Machine-learning estimates, not calculations

rutile germanium(IV) oxide (P4_2/mnm, no. 136), Ti substituting for Ge complexed with W substituting for Ge (TiGe–WGe) by estimated hybrid DFT (HSE06) (remark: shallow levels aren't counted) => charge-state transition level (1+/0) referenced to the VBM 3.29 eV
beta-carborundum, As substituting for Si complexed with O substituting for C (AsSi–OC) by surrogate hybrid DFT (HSE06) (remark: shallow levels aren't counted) => charge-state transition level (2+/1+) referenced to the VBM 0.58 eV
wurtzite gallium mononitride (P6_3mc, no. 186), Ba substituting for Ga complexed with O in an interstitial position (Ba_Ga–O_i) by ML-hybrid DFT (HSE06) (remark: shallow levels aren't counted) => charge-state transition level (0/1-) referenced to the VBM 1.32 eV
alpha-aluminum(III) oxide, Cd substituting for Al complexed with Hf substituting for Al (CdAl–HfAl) by surrogate hybrid DFT (HSE06) (remark: shallow levels aren't counted) => charge-state transition level (1+/0) referenced to the VBM 0.56 eV
monoclinic HfO2 (P21/c), P on O's site next to interstitial Ni by estimated hybrid DFT (HSE06) (remark: shallow levels aren't counted) => charge-state transition level (3+/1+) referenced to the VBM 2.15 eV
zinc-blende indium monophosphide, Ga substituting for P complexed with Na in an interstitial position (Ga_P–Na_i) by ML-estimated hybrid DFT (HSE06) (remark: shallow levels aren't counted) => charge-state transition level (2+/1+) referenced to the VBM 0.21 eV
rock-salt magnesium monoxide, Li substituting for Mg complexed with N in an interstitial position (Li_Mg–N_i) by estimated hybrid DFT (HSE06) (remark: shallow levels aren't counted) => charge-state transition level (1-/2-) referenced to the VBM 3.79 eV
alpha-quartz silicon(IV) oxide (P3_221, no. 154), Ga substituting for Si complexed with Se substituting for O (GaSi–SeO) by ML-estimated hybrid DFT (HSE06) (remark: shallow levels aren't counted) => charge-state transition level (3+/1+) referenced to the VBM 0.91 eV
β-gallium sesquioxide (C2/m, no. 12), Te substituting for O complexed with Cl in an interstitial position (Te_O–Cl_i) by ML-hybrid DFT (HSE06) (remark: shallow levels aren't counted) => charge-state transition level (3+/1+) referenced to the VBM 1.36 eV
m-zirconium(IV) oxide, Na substituting for Zr complexed with Sc substituting for Zr (NaZr–ScZr) by ML-predicted hybrid DFT (HSE06) (remark: shallow levels aren't counted) => charge-state transition level (1-/2-) referenced to the VBM 1.22 eV